Calculated results with some random noise added

approximate DFT-HSE06 run on α-GaN, Mg-for-Ga substitution paired with a Ga monovacancy (MgGa–VGa) (remark: Mg_Ga–v_Ga(+2) can rearrange into a lower defect; the host may rearrange around Mg_Ga–v_Ga(+2); Mg_Ga–v_Ga can rearrange into a lower defect) finished: pair binding energy for Mg_Ga^{0} + V_Ga^{+} + h⁺ -> (Mg_Ga–V_Ga)^{2+} (energy released on pairing) = 1.88 eV